Rough figures, taken from calculations and perturbed at random

approximate HSE06 predicts that the H interstitial immediately neighbouring In occupying one Hf site in m-HfO2 has a neutral-state association energy of 5.39 eV.